Estimates, from a fitted model

For each compound: ML-estimated Debye temperature [K]; ML-estimated melting point T_m [K]; ML-estimated formation enthalpy [eV/atom]; ML-estimated hardness [GPa]
NaGa3Ru4O12 (space group Im-3) | 510 1511 -1.6 14.1
Ru0.96Rh0.04 | 540 2451 0.01 3.45
Tb0.76La0.24NiIn5 | 237 1180 -0.40 2.25
Ni0.36Au0.64 | 223 1302 0.03 2.14
HoAl2Ir2 | 253 2124 -0.9 7.0
Cu6Cr6C | 425 1283 0.09 5.5
CrSnS3 | 272 1199 -0.72 2.73
osmium digermanide | 383 1553 -0.10 7.8
Tm2MnGa6 | 307 1326 -0.50 3.45
Dy2FeSi | 267 1537 -0.54 5.5
BaBi2 (space group Cmcm) | 143 1112 -0.76 1.30
Ca0.12Lu1.88CoO4 | 378 2174 -3.1 9.1
Re0.44Mo0.56 | 377 2502 0.01 6.9
Li(CoSb3)4 | 291 1067 -0.17 5.1
DyGaNi2 | 290 1431 -0.55 5.5
Zn2CdSnTe4 | 180 992 -0.42 1.51